Estimated by a model fitted to DFT

{"compound": "4H-silicon carbide", "system": "pair made of an iron interstitial and a vanadium interstitial", "method": "estimated HSE06", "remark": "shallow levels aren't counted", "trap level Et − Ev (+/0) [eV]": 2.24}
{"compound": "β-gallium(III) oxide", "system": "Al_Ga–N_O", "method": "estimated HSE06", "remark": "shallow levels aren't counted", "trap level Et − Ev (3+/2+) [eV]": 0.88}
{"compound": "diamond-cubic Ge", "space_group": "Fd-3m", "system": "N on Ge's site next to P on Ge's site", "method": "estimated HSE06", "pairing energy (> 0 is attractive) for Fermi level at the valence band maximum [eV]": 0.42}
{"compound": "ferroelectric orthorhombic hafnia", "system": "Be_Hf–Naᵢ", "method": "ML-estimated HSE06", "pairing energy (> 0 is attractive) for (Be_Hf-Naᵢ)⁻ from Be_Hf²⁻ + Naᵢ⁺ [eV]": 1.52}
{"compound": "wurtzite gallium nitride", "system": "Ta_Ga–Gaᵢ", "method": "ML-predicted HSE06", "remark": "shallow levels aren't counted", "trap level Et − Ev (5+/3+) [eV]": 0.92}
{"compound": "zinc-blende indium phosphide", "system": "V_In–Naᵢ", "method": "surrogate HSE06", "remark": "shallow levels aren't counted", "trap level Et − Ev (−/2−) [eV]": 0.47}
{"compound": "rutile (titanium dioxide)", "system": "Cl_O–Nᵢ", "method": "ML-HSE06", "remark": "shallow levels aren't counted", "trap level Et − Ev (4+/3+) [eV]": 0.86}
{"compound": "fluorite calcium fluoride", "system": "Cd_Ca–Sc_Ca", "method": "ML-estimated HSE06", "pairing energy (> 0 is attractive) for (Cd_Ca-Sc_Ca)⁻ from Cd_Ca⁻ + Sc_Ca⁰ [eV]": 1.16}
{"compound": "ZrO2", "space_group": "P21/c", "system": "Ta migration by the interstitial mechanism, monoclinic, charge +1", "method": "surrogate HSE06", "migration barrier [eV]": 2.76}
{"compound": "wurtzite AlN", "space_group": "P63mc", "system": "Fe on Al's site next to interstitial Be", "method": "ML-HSE06", "remark": "shallow levels aren't counted", "trap level Et − Ev (2+/+) [eV]": 1.48}
{"compound": "C", "space_group": "Fd-3m", "system": "In on C's site next to O on C's site", "method": "ML-predicted HSE06", "pairing energy (> 0 is attractive) for (In_C-O_C)⁰ from In_C⁻ + O_C⁺ [eV]": 4.97}
{"compound": "ordered Hf₀.₅Zr₀.₅O₂", "space_group": "Pc", "system": "Ca_Zr–Ga_Hf, an ordered alloy", "method": "ML-estimated HSE06", "remark": "shallow levels aren't counted", "trap level Et − Ev (3−/5−) [eV]": 5.57}